| formula | space group | system | functional | remark | result |
|---|---|---|---|---|---|
| MgZnSi2P4 | I-4 | Mg on Si's site, in the growth that favours it most | ML-r2SCAN with HSE06 band edges | further charges may be stable | E$_{form}$ (E$_{F}$ at midgap) 1.87 eV |
| Ag$_{6}$MgBa$_{4}$ | P$\bar{6}$2m | - | ML-r2SCAN meta-GGA | - | bulk modulus K 29.5 GPa |